These calculated values have been blurred a little, so none is exact

Calculations on the Al_Ga-H_i complex in wurtzite GaN with approximate HSE06 yield a transition level above valence band (+1/-1) of 2.4 eV.
With approximate HSE06, we obtain for interstitial N in monoclinic HfO2 (remark: N_i can rearrange into a lower defect) a transition level above valence band (0/-1) of 2.65 eV.
Calculations on a nearest-neighbor pair of a titanium atom occupying an aluminum site and substitutional calcium on the aluminum sublattice in α-Al2O3 with approximate HSE06 yield a position of the +1/0 level above the VBM of 0.62 eV.